Properties predicted by machine learning for possibly hypothetical materials (not calculations):

TiN(110)/1L GaS; ML-r2SCAN+rVV10 with HSE06 band edges (remark: this method failed a lab check); Ec − EF at the interface: 0.87 eV